Ti–Al–B metallic glass (52 at.% Ti, 25 at.% Al and 23 at.% B) was studied in ML-r2SCAN (remark: a learned potential made the glass), where its mass density equals 3.98 g cm⁻³.